Learned estimates of DFT results for real and hypothetical materials.

Y2O2SiAl in Pm / ML-r²SCAN / plasma frequency ω$_{p}$: 3.06 eV
Co$_{2}$CuNi$_{3}$Pt$_{2}$Rh$_{2}$ in R-3m / ML-r²SCAN / plasma frequency ω$_{p}$: 5.58 eV
Y$_{3}$Rh$_{2}$Ag$_{9}$ in Immm / ML-r²SCAN / plasma frequency ω$_{p}$: 3.65 eV
Ba$_{3}$La$_{2}$SiPd$_{7}$C$_{2}$ in R-3m / ML-r²SCAN / plasma frequency ω$_{p}$: 2.69 eV